Surrogate-model predictions

wurtzite ZnO, O on Zn's site next to P on O's site
functional: estimated HSE06
remark: shallow levels aren't counted
transition level above valence band (0/-1): 1.99 eV

corundum (Al2O3), nearest-neighbor pair of Sc on the Al site and substitutional Mo on the Al sublattice
functional: surrogate HSE06
binding energy for all-neutral constituents: 0.23 eV

alpha-Ge, Bi on Ge's site next to K on Ge's site
functional: estimated HSE06
remark: shallow levels aren't counted
+1/0 level relative to the VBM: 0.07 eV

2H-WSe2, F on Se's site next to F on Se's site
functional: ML-estimated HSE06
binding energy of the +2 complex: 0.36 eV

β-Si3N4, N vacancy beside Ga on the N site
functional: ML-predicted HSE06
binding energy (positive if they attract) (Ga_N(0) + v_N(-1) → Ga_N–v_N(-1)): 2.17 eV

bixbyite In2O3, S on O's site next to interstitial O
functional: ML-predicted HSE06
equilibrium binding energy at the conduction band's bottom: 0.67 eV

zinc-blende InP, O_i defect directly beside the In monovacancy
functional: ML-estimated HSE06
remark: shallow levels aren't counted
transition level below conduction band (-2/-3): 0.04 eV

Si2N2O in Cmc21, substitutional Zn on the Si site and one F atom in place of a host O atom side by side
functional: ML-HSE06
reaction energy gain for F_O(+1) + Zn_Si(-1) → F_O–Zn_Si(0): 2.02 eV

wurtzite AlN in P63mc, Co_i-Na_i pair
functional: ML-predicted HSE06
remark: shallow levels aren't counted
+2/+1 thermodynamic level (from VBM): 3.91 eV

h-BN in P63/mmc, Li on B's site next to interstitial vanadium (V, which isn't a vacancy)
functional: ML-estimated HSE
E_bind (neutral defects, positive if bound): 6.64 eV

3C-SiC, extra, interstitial Na atom beside substitutional P on the Si sublattice
functional: estimated HSE06
reaction energy gain for P_Si(+1) + Na_i(+1) → P_Si–Na_i(+2): -0.54 eV

CaF2 in Fm-3m, nearest-neighbor pair of interstitial N and Sb on the Ca site
functional: ML-estimated HSE06
remark: shallow levels aren't counted
ε(0/-2) measured down from the conduction band edge: 2.38 eV

diamond, nearest-neighbor pair of a Pt_C substitution and oxygen at a carbon site
functional: surrogate HSE06
remark: shallow levels aren't counted
+1/0 thermodynamic level (from VBM): 1.44 eV

zinc-blende BAs, N on the As sublattice paired with Cd substituting for B at nearest-neighbour distance
functional: surrogate HSE06
binding energy of the pair in charge state 0: 1.37 eV

hexagonal GaN, complex of substitutional cadmium on the gallium sublattice and a Cl_i interstitial
functional: surrogate HSE06
remark: shallow levels aren't counted
+1/0 thermodynamic level below the CBM: 3.1 eV

GeO2, Mo on interstitial sites with charge 0, rutile
functional: surrogate r2SCAN
migration barrier: 1.46 eV